Machine-learning estimates (not first-principles results)

triclinic Al$_2$Ge$_7$Os$_2$RuRh$_2$ (P1); ML-r²SCAN, quasi-harmonic to first order; average linear CTE at 300 K (r2SCAN): 7.4 ×10⁻⁶ K⁻¹
Li2(NH3)Te (C2/m); ML-r²SCAN; orientation-averaged linear expansion coefficient α(300 K): 28.6 ×10⁻⁶ K⁻¹
Ti2Pd3 on AlN(10-10); ML-r²SCAN; interface energy per unit area: 1.72 J m⁻²
tetragonal ordered Sn$_{0.5}$Si$_{0.5}$O$_2$ (I4$_1$/amd), Mg interstitial; an ML model of the study of a defect (r²SCAN, against HSE06's band edges) (remark: further charges may be stable); defect formation energy (DFE) with E$_F$ at the center of the band gap, under defect-favoring growth conditions: 0.98 eV
rhombohedral TlY$_3$O$_6$ (R-3); ML-r²SCAN and HSE06; low-frequency dielectric constant: 13.3
monoclinic CaMnGe$_3$ (C2/c); ML-r²SCAN; shear modulus μ: 30.0 GPa
melt-quenched amorphous Si$_{0.71}$Ca$_{0.25}$Y$_{0.04}$O$_{0.742}$N$_{0.658}$; ML-r²SCAN+rVV10 (remark: a learned potential made the glass); formation energy per atom (E$_{form}$): -2.20 eV/atom
InAlAs$_2$(001) with a Rh$_3$Se$_8$ overlayer; ML-r²SCAN with HSE06 band edges (remark: this method failed a lab check); n-SBH: 0.61 eV